Learned estimates of DFT results

formula, symmetry, method, E_form [eV/atom]
Cu3SbP, "P4/nmm, tetragonal", ML-r²SCAN+rVV10, 0.0